Surrogate-model predictions

Formula & Functional & Remark & Ideal work of separation [J/m2] \\
\hline
YB₆ (111) [Pm3̄m]/TmIn₃ (111) [Pm3̄m] junction & estimated r2SCAN+rVV10 & - & 1.6 \\
MoB (001) [I4₁/amd]/Rb₃AuO (110) [Pm3̄m] junction & estimated r2SCAN+rVV10 & this method failed a lab check: work of separation & 0.5 \\
ScVO₄ (100) [I4₁/amd]/CdS (101̄0) [P6₃mc] junction & estimated r2SCAN+rVV10 & - & 0.3 \\
Pd₂Si (0001) [P6̄2m]/Cu₃Sn (100) [Pmmn] junction & estimated r2SCAN+rVV10 & - & 2.5 \\
Na (110)/Ca-terminated orthorhombic perovskite-structured CaSnO₃ (010) interface & estimated r2SCAN+rVV10 & this method failed a lab check: a work of adhesion's change between two substrates & 0.7 \\
YF₃ (101) [Pnma]/Li₂S (111) [Fm3̄m] junction & estimated r2SCAN+rVV10 & - & 0.7 \\
P21/c Ca3WO6(001) on Pnma CaZrO3(001) & estimated r2SCAN+rVV10 & - & 1.6 \\
Nd (0001) [P6₃/mmc]/RhTe (101̄0) [P6₃/mmc] junction & estimated r2SCAN+rVV10 & - & 2.6 \\
P63/mmc Hf(10-11) on Fm-3m CaF2(111) & estimated r2SCAN+rVV10 & this method failed a lab check: work of separation & 0.8 \\
CaTi₂O₄ (010) [Cmcm]/NaScO₂ (101̄4) [R3̄m] junction & estimated r2SCAN+rVV10 & this method failed a lab check: work of separation & 1.4 \\
Ir (001)/Sn-terminated 211 MAX-structured Ti₂SnC (0001) interface & estimated r2SCAN+rVV10 & this method has passed no lab check, and failed one on pairs that react & 4.3 \\
Fm-3m Rh(111) on I4/mcm Hf2Si(211) & estimated r2SCAN+rVV10 & - & 5.3 \\
Ba₅Nb₄O₁₅ (0001) [P3̄m1]/K₃As (101̄0) [P6₃/mmc] junction & estimated r2SCAN+rVV10 & - & 0.8 \\
Ni (001)/TaN-terminated TaN (0001) (ε-TaN type) interface & estimated r2SCAN+rVV10 & this method has passed no lab check, and failed one on pairs that react & 3.1 \\
F-43m ZnTe(110) on P63mc BeO(11-20) & estimated r2SCAN+rVV10 & - & 0.2 \\
P213 CoSi(111) on P63/mmc Co(0001) & estimated r2SCAN+rVV10 & - & 3.7 \\
Li₂CeP₂ (0001) [P3̄m1]/CuInO₂ (112̄0) [R3̄m] junction & estimated r2SCAN+rVV10 & - & 1.1 \\
Fm-3m Ni(100) on Pm-3n Nb3Au(100) & estimated r2SCAN+rVV10 & - & 4.2 \\
LaCd (100) [Pm3̄m]/Pt₅Se₄ (001) [P2₁/c] junction & estimated r2SCAN+rVV10 & - & 3 \\
Pd₂Si (112̄1) [P6̄2m]/VRh₃ (111) [Pm3̄m] junction & estimated r2SCAN+rVV10 & - & 4 \\
AuSn (0001) [P6₃/mmc]/Li₂CN₂ (100) [I4/mmm] junction & estimated r2SCAN+rVV10 & this method failed a lab check: work of separation & 0.6 \\
HfRu (110) [Pm3̄m]/OsSb₂ (010) [Pnnm] junction & estimated r2SCAN+rVV10 & this method failed a lab check: work of separation & 2.5 \\
Li₂S (111) [Fm3̄m]/HfGeO₄ (001) [I4₁/a] junction & estimated r2SCAN+rVV10 & - & 0.6 \\
ZrH₂ (101) [I4/mmm]/SmSF (001) [P4/nmm] junction & estimated r2SCAN+rVV10 & this method failed a lab check: work of separation & 1.4 \\